Estimated by a model fitted to DFT

ML-predicted HSE06 predicts that a nearest-neighbor pair of an O_i interstitial and an O interstitial in germanium has a complex binding energy for total charge 0 of 0.6 eV.
ML-predicted HSE06 predicts that C in place of one W atom next to P replacing a Se atom in 2H-WSe2 has a defect-pair binding energy for C_W(0) + P_Se(0) → C_W–P_Se(0) of 0.48 eV.
ML-estimated HSE06 predicts that Zr on the Ga site next to an extra, interstitial Ga atom in wurtzite GaN [P63mc] has an equilibrium binding energy at mid-gap of -0.83 eV.
estimated HSE06 predicts that the nearest-neighbour configuration of substitutional Ga on the C site and Cl occupying one C site in 4H-SiC [P63mc] has a binding energy (positive if they attract) (Cl_C(+1) + Ga_C(-1) → Cl_C–Ga_C(0)) of 0.81 eV.
ML-predicted HSE06 gives Ge on Zr's site next to In on Zr's site in monoclinic ZrO2 [P21/c] a binding energy of the complex formed via Ge_Zr(0) + In_Zr(0) → Ge_Zr–In_Zr(0) of 0.47 eV.
ML-predicted HSE06 predicts that one Na atom in an interstitial position and the Na interstitial side by side in monoclinic HfO2 has a binding energy of the complex formed via Na_i(0) + Na_i(0) → Na_i–Na_i(0) of 0.59 eV.
ML-predicted HSE06 predicts that Sc substituting for Ga in the first coordination shell of the Re_In substitutional defect in crystalline InGaZnO4, with Ga and Zn ordered in rows has a binding energy (positive if they attract) (Fermi level at mid-gap) of 0.07 eV.
surrogate HSE06 predicts that a vacancy left by a missing N atom directly beside Fe on the Al sublattice in wurtzite AlN has a binding energy (positive if they attract) (Fermi level at the valence band's top) of -0.09 eV.
surrogate HSE06 predicts that Ba on Mo's site next to a vacancy of Mo in bulk 2H-MoS2 has a binding energy of the complex formed via Ba_Mo(0) + v_Mo(-1) → Ba_Mo–v_Mo(-1) of 2.72 eV.
ML-predicted HSE06 predicts that Al occupying one Si site and a vacancy left by a missing Hf atom on neighbouring sites in zircon-type HfSiO4 has a complex binding energy, Al_Si(-1) + v_Hf(+2) → Al_Si–v_Hf(+1) of 1.09 eV.
ML-estimated HSE06 predicts that Cl at an O site next to P at a Sc site in C-type Sc2O3 has a binding energy (positive if they attract) (Cl_O(+1) + P_Sc(-2) → Cl_O–P_Sc(-1)) of 1.91 eV.
ML-estimated HSE06 predicts that a Zn_Si substitution beside silver substituting for silicon in silicon has a binding energy of the complex formed via Ag_Si(0) + Zn_Si(0) → Ag_Si–Zn_Si(0) of 1.8 eV.
estimated HSE06 gives a nearest-neighbor pair of the hafnium vacancy and a zinc atom occupying a hafnium site in HfZrO4 [Pc] (an ordered alloy) an equilibrium binding energy at the conduction band's bottom of -0.92 eV.
ML-predicted HSE06 gives the nearest-neighbour pair of one C atom in place of a host As atom and the Li_i defect in In0.5Ga0.5As, with In and Ga in alternate (001) planes (the real alloy is mostly random) a Fermi-level-dependent binding energy at mid-gap of 0.33 eV.
ML-predicted HSE06 gives Y at a site normally held by La in the first coordination shell of Sr on the La sublattice in rhombohedral LaAlO3 [R-3c] an energy lowering upon pairing, Sr_La(-1) + Y_La(0) → Sr_La–Y_La(-1) of -0.01 eV.
surrogate HSE06 predicts that Ga at an Al site next to Sn at an Al site in α-Al2O3 has a binding energy of the neutral pair of 0.03 eV.
surrogate HSE06 predicts that Cu on Ce's site next to a vacancy of O in fluorite CeO2 has an association energy for Cu_Ce(-2) + v_O(+2) → Cu_Ce–v_O(0) of 1.51 eV.
surrogate HSE06 predicts that an indium atom occupying a lanthanum site next to nitrogen substituting for oxygen in A-type La2O3 has a binding energy (attraction positive) for In_La(0) + N_O(+4) → In_La–N_O(+4) of 1.04 eV.
ML-predicted HSE06 predicts that a nearest-neighbor pair of a Mn atom at an interstitial site and a vacant Zn site in zinc-blende ZnSe [F-43m] has a fixed-charge binding energy (q = -1) of 1.68 eV.
estimated HSE06 predicts that Cl on P's site next to I on P's site in zinc-blende InP [F-43m] has a neutral binding energy of 0.26 eV.
ML-estimated HSE06 gives one Sn atom in place of a host C atom in the first coordination shell of the Zn-on-C substitution in diamond a binding energy (positive if they attract) (Sn_C(0) + Zn_C(0) → Sn_C–Zn_C(0)) of 3.9 eV.
ML-HSE06 predicts that P on Si's site next to S on O's site in alpha-quartz SiO2 [P3221] has a neutral complex dissociation energy of 0.74 eV.
ML-predicted HSE06 predicts that substitutional Sc on the Si sublattice next to a Si interstitial in beta-Si3N4 has a fixed-charge binding energy (q = +3) of 1.46 eV.
ML-HSE06 predicts that a nearest-neighbor pair of a F_i interstitial and a S atom occupying a Te site in zinc-blende ZnTe has a binding energy (positive if they attract) (S_Te(0) + F_i(+1) → S_Te–F_i(+1)) of 0.37 eV.